# ML estimates for known or invented materials (not simulated directly)

Calculations on TiIrPtMn in I-4m2 with ML-r2SCAN yield an interband ε2 (1 eV) of 31.9. With ML-HSE06+D3, we obtain for Y4HgPo6S in Cm a volume of 31.1 Å³/atom.